Estimates from a network trained on simulations (not simulated directly)

With ML-DFT-r2SCAN, we obtain for the H-terminated diamond(110)/PtBi interface a specific interfacial energy of -0.4 J/m2.